| compound | symmetry | theory | formation energy per atom [eV atom⁻¹] |
|---|---|---|---|
| Cu3Cd2O5 | P42/mmc | ML-hybrid DFT (HSE06) | -0.79 |